1. Ni2Se(CN2) (R-3m), nitrogen vacancy: ML-hybrid DFT (HSE06) (remark: further charges may be stable) (0/-) acceptor level above the valence band 1.58 eV
2. Bi2O2Te (101) on a Cu2MgSiSe4 (010) substrate: ML-r2SCAN+rVV10 with HSE06 band edges VBM of Bi2O2Te relative to Cu2MgSiSe4 0.93 eV
3. KScTiTl4InBr12 (P-1): ML-r2SCAN+rVV10 electron effective mass 6.7 m_0
4. TmAu (100) contact on Sn2S3 (001): ML-r2SCAN+rVV10 with HSE06 band edges (remark: this method failed a lab check; 4f levels left out) electron barrier height 0.38 eV
5. LaInGa2Te6 (I-4): ML-r2SCAN+rVV10 electron effective mass 0.51 m_0
6. non-crystalline Si–Ta–B–O–N (20.3 at.% Si, 11.6 at.% Ta, 4.4 at.% B, 38.9 at.% O and 24.9 at.% N): ML-r2SCAN with HSE06's shift (remark: a learned potential made the glass; this method failed a lab check) estimated optical band gap (Tauc) 3.70 eV
7. Mg2GdO3(10-11) (P-3m1): ML-r2SCAN+rVV10 surface energy γ 1.17 J m-2
8. MoN (11-20) contact on HfSiO4 (110): ML-r2SCAN+rVV10 with HSE06 band edges (remark: this method failed a lab check) electron barrier height 2.33 eV
9. VCrPd (P4/nmm), neutral vanadium vacancy, V-rich: ML-DFT (r2SCAN) formation energy E_f 2.30 eV
10. non-crystalline Ta17.7Zr6Sc4.4Y3.5O68.3: ML-r2SCAN+rVV10 (remark: a learned potential made the glass) Young's modulus 109 GPa
11. Cs12NbV2S15 (P-1): ML-DFT (r2SCAN) effective mass (holes) 13.6 m_0
12. Li3TaO4 (I4/mmm), at 300 K: ML-DFT (r2SCAN) lattice thermal conductivity κ_pure of isotopically pure material 6.4 W m-1 K-1
13. non-crystalline Si20Al8.8Ta5.1O66: an ML model of a learned potential density 3.06 g/cm^3
14. Bi2Al4O9 (010)/AgAuF4 (100) stack: ML-r2SCAN+rVV10 (remark: this method failed a lab check) interfacial work of separation 0.54 J m-2
15. SrZrN2 (10-14) on a rhombohedral GeTe (11-20) substrate: ML-r2SCAN+rVV10 with HSE06 band edges VBM of SrZrN2 relative to GeTe -0.87 eV
16. amorphous Zr0.6B0.4O1.1N0.47 on 4H-SiC: ML-r2SCAN with hybrid band edges (remark: a learned potential made the glass; this method failed a lab check) conduction band offset (Zr0.6B0.4O1.1N0.47 relative to 4H-SiC) 0.25 eV
17. FeBO3 (P63/mmc): ML-hybrid DFT (HSE06) electronic dielectric constant 4.07
18. amorphous ZrO2/crystalline Pt3W interface: ML-DFT (r2SCAN) (remark: a learned potential made the glass) unrelaxed work of adhesion 2.52 J m-2
19. amorphous HfO2/Tl3Ru interface: ML-DFT (r2SCAN) (remark: a learned potential made the glass) unrelaxed work of adhesion 0.32 J m-2
20. LaOTeS2 (P4mm): ML-DFT (r2SCAN) estimated bandgap 0.00 eV
21. Ba2SrS3O12 (Ia-3d): ML-DFT (r2SCAN) electron effective mass 0.59 m_0
22. NaInO2 (R-3m): ML-DFT (r2SCAN) static dielectric constant ε0 9.6
23. CsAu (100)/Bi2TeO6 (010) stack: ML-r2SCAN+rVV10 (remark: this method failed a lab check) interfacial work of separation 1.02 J m-2
24. non-crystalline GeSiSe (atomic ratio Ge:Si:Se = 22:4:74): ML-r2SCAN+D3 (remark: a learned potential made the glass) estimated gap without tail states 1.80 eV